ML-HSE06 predicts that F on O's site in DySnSbO6 (P312) (remark: further charges may be stable; 4f levels left out) has a transition level above valence band (+1/0) of 4.24 eV.